Properties predicted by machine learning for materials that may not exist.

[ML-r²SCAN+rVV10] ML Bi₂Se₃ on a Ga(010) electrode: work per unit area to rigidly separate the interface = 1.00 J/m²